* Au₄Ca₃Si₂ (C2/m): ML-r²SCAN ε″ (interband, 1.5 eV) 18
* Ti2N on c-BN(001): ML-r²SCAN with HSE06 band edges (remark: this method failed a lab check) Φ_Bp 2.5 eV
* OsNp₇Ho₆Ca₁₄O₄₀ (Pmm2): ML-r²SCAN+U average volume per atom 14 A^3/atom
* PdCoFe (P4mm): ML-r²SCAN ρλ 10 ×10⁻¹⁶ Ω m²
* NdN₄Si₁₂ (Pbam): ML-r²SCAN color coordinate L* 67
* Cd₃H₂PdI₁₄ (P6₃mc), 300 K: ML-r²SCAN+rVV10 thermal diffusivity α (lattice only) 0.33 mm²/s
* LuRh₂ (110) [Fd3̄m] deposited on InP (110) [F4̄3m]: ML-r²SCAN+rVV10 interfacial dipole -0.3 eV
* Ti6AuZn (Fm-3m): ML-r²SCAN ε″ (interband, 2 eV) 19
* BiTcNbLi (F4̄3m), vanadium incorporated on the technetium sublattice, defect formation energy minimized over growth conditions: ML-r²SCAN+rVV10 with HSE06 band edges (remark: further charges may be stable) defect formation energy at the valence band maximum (q = 0) 0.9 eV
* WCe₃N₆ (Cmc2₁): ML-r²SCAN shifted to the HSE06 gap refractive index for 589 nm light polarised parallel to the c-axis 3.4
* LaCoAs2 (P4/nmm): ML-r²SCAN elastic stiffness C33 134 GPa
* ScNi₂ (111) [Fd3̄m] deposited on CaMgC₂O₆ (213̄4) [R3̄]: ML-r²SCAN+rVV10 shortest distance across the interface 2.1 Å